LiMgP in P-6m2 by ML-DFT-r2SCAN -> electronic dielectric permittivity εel (r2SCAN meta-GGA) 6.98
hexagonal Y2Ba13Te7S9 in P6_3/m by ML-r2SCAN and PBEsol+U -> optical dielectric constant 5.57
triclinic HgBeTeSe in P-1 by ML-r2SCAN and r2SCAN+rVV10 -> optical dielectric constant 8.6
orthorhombic Pd2BaSe4 in Fddd by ML-DFT-r2SCAN -> optical dielectric constant 10.2